| Compound | Functional | Remark | n at 633 nm |
|---|---|---|---|
| amorphous aluminum titanium zirconium oxide (Al₀.₆₁Ti₀.₃₃Zr₀.₀₆O₁.₆₉₅) | ML-r2SCAN with HSE06's shift | a learned potential made the glass; this method failed a lab check | 1.98 |
| amorphous aluminum zirconium oxide (Al₀.₈₃Zr₀.₁₇O₁.₅₈₅) | ML-r2SCAN with HSE06's shift | a learned potential made the glass; this method failed a lab check | 1.79 |